Calculated results with some random noise added

monoclinic HfO2 (P2_1/c), S_O-Cu_i
functional: approximate HSE06
remark: S_O–Cu_i(+7) may not be converged; S_O–Cu_i(+6) may not be converged; the host may rearrange around S_O–Cu_i(+7); a level of S_O–Cu_i may be missing
(7+/6+) thermodynamic transition level below the conduction band edge: 5.16 eV

wurtzite AlN (P6_3mc), Sc_Al-V_Al
functional: approximate HSE06
remark: Sc_Al–v_Al can rearrange into a lower defect
(0/-) thermodynamic transition level below the conduction band edge: 3.55 eV